Estimated by a model fitted to DFT

Within surrogate HSE06 hybrid DFT, the sulfur-nickel pair (S(N)–Ni(i)) in wurtzite AlN (remark: shallow levels aren't counted) is found to have a (0/-) thermodynamic transition level above the valence band edge of 5.37 eV. Within ML-estimated HSE06 hybrid DFT, the zinc-nickel pair (Zn(Al)–Ni(i)) in α-Al2O3 in R-3c is found to have a pairing energy (energy released on pairing) for Zn(Al)′ + Ni(i)^• ⇌ (Zn(Al)–Ni(i))^× of 0.76 eV. The lithium-antimony pair (Li(Ga)–Sb(Ga)) in β-Ga2O3 was studied in estimated HSE06 hybrid DFT (remark: shallow levels aren't counted), where its (+/0) thermodynamic transition level above the valence band edge equals 0.94 eV. The gallium-magnesium pair (Ga(Si)–Mg(Si)) in ZrSiO4 in I4_1/amd was studied in ML-HSE06 hybrid DFT, where its pairing energy (energy released on pairing) for Ga(Si)^• + Mg(Si)^• ⇌ (Ga(Si)–Mg(Si))^•• equals 0.59 eV. Interstitial copper (Cu(i)) diffusion in orthorhombic YF3 in Pnma (1+ charge state) was studied in estimated HSE06 hybrid DFT, where its migration barrier equals 1.12 eV. Ni migration by the vacancy mechanism in SiC in P63mc (4H, on Si's site, paired with a vacancy of Si, charge +2) was studied in ML-predicted HSE06 hybrid DFT, where its migration barrier equals 5.52 eV. Within estimated HSE06 hybrid DFT, Lu on C's site next to P on C's site in C in Fd-3m is found to have a pairing energy (energy released on pairing) for neutral defects of 2.63 eV. The vacancy-vacancy pair (Va(Ga)–Va(Ga)) in InGaZnO4 in P2/m (ordered alloy structure) was studied in ML-predicted HSE06 hybrid DFT, where its pairing energy (energy released on pairing) for neutral defects equals 1.19 eV. Within ML-r2SCAN meta-GGA, migration of the Ge(Zr)–Va(Zr) pair in tetragonal ZrO2 in P4_2/nmc (4- charge state) is found to have a migration barrier of 2.67 eV. La on Ge's site next to Si on Ge's site in α-quartz GeO2 in P3121 was studied in ML-predicted HSE06 hybrid DFT (remark: shallow levels aren't counted), where its (+/0) thermodynamic transition level above the valence band edge equals 1.32 eV. The antimony-nitrogen pair (Sb(Si)–N(i)) in zinc blende Si0.5Ge0.5 (ordered alloy structure) was studied in ML-HSE06 hybrid DFT, where its pairing energy (energy released on pairing) for Sb(Si)^• + N(i)^× ⇌ (Sb(Si)–N(i))^• equals 0.12 eV. P on N's site next to Te on N's site in wurtzite GaN in P63mc was studied in ML-predicted HSE06 hybrid DFT, where its pairing energy (energy released on pairing) for P(N)^× + Te(N)^• ⇌ (P(N)–Te(N))^• equals 0.05 eV. Interstitial zinc (Zn(i)) diffusion in bixbyite In2O3 in Ia-3 (neutral charge state) was studied in estimated r2SCAN meta-GGA, where its migration barrier equals 0.71 eV. The calcium-iron pair (Ca(Hf)–Fe(i)) in baddeleyite-type HfO2 was studied in surrogate HSE06 hybrid DFT, where its pairing energy (energy released on pairing) for Ca(Hf)′′ + Fe(i)^•• ⇌ (Ca(Hf)–Fe(i))^× equals 1.5 eV. Within surrogate HSE06 hybrid DFT, the carbon-lanthanum pair (C(As)–La(Al)) in cubic AlAs is found to have a pairing energy (energy released on pairing) for EF at midgap of 0.4 eV. Within ML-predicted r2SCAN meta-GGA, In migration by the vacancy mechanism in Nb in Im-3m (bcc, on Nb's site, paired with a vacancy of Nb) is found to have a migration barrier of 1.02 eV.